A fitted model's guesses for materials that may not exist (not first-principles results):

- Sr₈BiSb₃I₄(101̄4) surface (space group R3̄m, #166): ML-r2SCAN surface energy σ 0.35 J/m²
- ScS (space group Fm-3m), (100) surface: ML-r2SCAN+rVV10 surface energy σ 0.76 J/m²
- HfSnSe₃(100) surface (space group Pnma, #62): ML-r2SCAN+rVV10 surface energy σ 0.22 J/m²
- Nb₂WPt₂(201) surface (space group P4/mbm, #127): ML-r2SCAN surface energy σ 2.45 J/m²